Surrogate-model predictions

crystal, theory, remark, result
Pa-3 PdAs2(110) on Pm-3m Na3OCl(110), ML-estimated r2SCAN+rVV10, this method failed a lab check: work of separation, work of separation (WoS) 1 J m-2
CdSnAs2 (100)/AgGaSe2 (101) junction, ML-estimated r2SCAN+rVV10, -, work of separation (WoS) 0.7 J m-2
Cu2GeTe3 (101)/Mo2GaC (0001) junction, ML-estimated r2SCAN+rVV10, -, work of separation (WoS) 2.9 J m-2
P6/mmm YCu5(10-10) on P63/mmc MoTe2(0001), ML-estimated r2SCAN+rVV10, this method failed a lab check: work of separation, work of separation (WoS) 1.2 J m-2
PtS (101)/RbAu (110) junction, ML-estimated r2SCAN+rVV10, -, work of separation (WoS) 1 J m-2
PrCd (110)/TaB (010) junction, ML-estimated r2SCAN+rVV10, -, work of separation (WoS) 3.5 J m-2
interface between Pt (111) and Sr-ended SrMoO3 (001), ML-estimated r2SCAN+rVV10, "this method has passed no lab check, and failed one on pairs that react", interfacial cleavage energy 2 J m-2
Ti2InN (0001)/CaMg2As2 (10-11) junction, ML-estimated r2SCAN+rVV10, this method failed a lab check: work of separation, work of separation (WoS) 2 J m-2